Approximate values: calculated results with some random noise added.

The approximate r2SCAN value of the 3D migration barrier for Sn interstitial migration in zinc-blende gallium(III) antimonide (+2 charge state) is 1.48 eV.
In the case of an orthorhombic Sr2Ge (001)/tetragonal AlGaAs2 (001) [zincblende (100)] stack, the conduction band offset (Sr2Ge relative to AlGaAs2) from approximate r2SCAN+rVV10 with HSE06 band edges is about -0.52 eV.
This section concerns wide sample 6 of the Si0.5Ge0.5/amorphous Ti0.50(Si,Ge)0.50 interface with Sb in place of Si at site 1 of layer 4 (surrounded by 1 Ge and 3 Si), whose change in electron barrier height (ΔΦ_B,n) in approximate r2SCAN (VASP, relaxed, k points: 3, spin orbit: False) is about -0.3 eV.
Approximate r2SCAN+rVV10 with HSE06 band edges conduction band offset (GeI2 relative to HfSe3) for a vertical GeI2/HfSe3 heterostructure of monolayers: 0.58 eV.
